Estimates, from a fitted model

# ML-estimated band gap [electron-volts]; ML-estimated total thermal conductivity [W/(m K)]; ML-estimated Debye temperature Θ_D [K]; ML-estimated bulk modulus [GPa]
Ag4Ge(PSe3)4 is 1.8 0.61 163 26
Cu0.75Tl0.25PS3 is 1.9 1.0 227 26
Sr2Ca2SnB4S11 is 2.8 1.1 290 39
SnS0.51Se0.49 is 1.0 1.2 201 37
Co2BiAlAs2O10 is 2.9 1.8 403 90
In0.3Al0.7As is 2.0 9 329 71
Al3Ga2P3S15 is 3.4 2.5 267 23
BiOBr0.58I0.42 is 1.9 0.9 159 41
C10I0.7S0.3OF4 is 2.0 2.3 204 11
Li2Mo3Se3O16 is 3.3 1.7 334 43
BaLa2SnSe6 is 1.4 0.60 211 49
SrSnHgSe4 is 2.1 0.52 171 32
MoS1.9O0.1 is 1.9 49 315 55
MnC2S1.9O0.1N2 is 4.2 3.6 249 21
CaY2O4 is 5.7 2.9 493 120
rhombohedral SnGe3Te3.84Se0.16 (R3m) is 0.56 1.0 193 34
Ti0.91V0.09O2 is 2.9 4.4 685 200
Ca0.84Sr1.16ZnN2 is 1.8 3.2 374 78
TlGdSe2 is 1.6 1.0 176 41
Zr0.95C0.05TaN3 is 1.8 6.0 496 250
GePPt is 0.78 13 394 180
TiNbN3 is 1.3 7.9 601 230
GaHgPbSe4 is 1.7 0.51 162 32
Rb2ZnSnS4 is 3.0 1.0 199 22